Rough figures, taken from calculations and perturbed at random

According to approximate HSE06, the Mg-on-Si substitution immediately neighbouring B on the C sublattice in 4H-SiC (remark: B_C–Mg_Si can rearrange into a lower defect) has a ε(-1/-2) referenced to the valence band edge of 1.64 eV.
At the approximate HSE06 level, N substituting for B adjacent to the C-on-B substitution in h-BN (space group P63/mmc) shows a +2/+1 level, VBM-referenced of 0.25 eV.
At the approximate HSE06 level, Si on Hf's site next to Sr on Hf's site in monoclinic HfO2 (remark: the host may rearrange around Si_Hf–Sr_Hf(+1); a lower state of Si_Hf–Sr_Hf(+1) may be missing; the host may rearrange around Si_Hf–Sr_Hf(0)) shows a ε(+1/0) referenced to the valence band edge of 0.48 eV.
According to approximate HSE06, the first-neighbour pair formed by Mg occupying one Al site and Si occupying one Al site in rhombohedral LaAlO3 has a +2/+1 level, VBM-referenced of 0.17 eV.
According to approximate HSE06, substitutional B on the Si site and one Au atom in place of a host Si atom side by side in diamond cubic Si has a transition level for 0/-1 relative to the VBM of 1.24 eV.
According to approximate HSE06, Ca on Ga's site next to Fe on Ga's site in β-Ga2O3 has a location of ε(+1/0) above the valence band edge of 0.94 eV.
At the approximate HSE06 level, Mg on Hf's site next to Y on Hf's site in HfZrO4 (space group Pc) (an ordered alloy) (remark: the host may rearrange around Mg_Hf–Y_Hf(+1); Mg_Hf–Y_Hf can rearrange into a lower defect) shows a +1/0 ionization level above the VBM of 1.05 eV.
At the approximate HSE06 level, the 1NN complex of substitutional Si on the Ga site with the Si_Ga substitutional defect in zinc-blende GaAs (remark: at or just beyond a band edge in HSE06) shows a transition level above valence band (+2/+1) of 1.01 eV.
According to approximate HSE06, an extra, interstitial hydrogen atom beside carbon in place of one oxygen atom in α-Al2O3 (space group R-3c) (remark: C_O–H_i(+5) may not be converged; the host may rearrange around C_O–H_i(+5)) has a position of the +5/+3 level above the VBM of 1.34 eV.
At the approximate HSE06 level, the Hf_Si-Hf_Si complex in alpha-quartz SiO2 (space group P3221) shows a E(+1/0) − E_VBM of 0.76 eV.
At the approximate HSE06 level, Mg in place of one Ge atom in α-quartz GeO2 (space group P3121) shows a ε(-1/-2) above the valence band maximum of 2.87 eV.
According to approximate HSE06, Cl on O's site next to a vacancy of Zn in wurtzite ZnO has a transition level above valence band (+1/0) of 0.5 eV.
According to approximate HSE06, Ge on Si's site next to O on N's site in β-Si3N4 (remark: the host may rearrange around Ge_Si–O_N(-3); some electrons of Ge_Si–O_N(-3) may be the host's own) has a location of ε(-1/-3) above the valence band edge of 5.64 eV.
At the approximate HSE06 level, the Y_Ti substitutional defect in the first coordination shell of Y occupying one Ti site in anatase (TiO2) shows a transition level above valence band (-1/-2) of 1.31 eV.
At the approximate HSE06 level, the 1NN complex of a single Ca atom replacing Al with substitutional Ca on the Al site in wurtzite AlN shows a transition level above valence band (-1/-2) of 1.25 eV.
At the approximate HSE06 level, a vacancy of O next to a vacancy of Zn in InGaZnO4 (space group P2/m) (an ordered alloy) shows an energy of the +1/0 transition above the valence band top of 0.36 eV.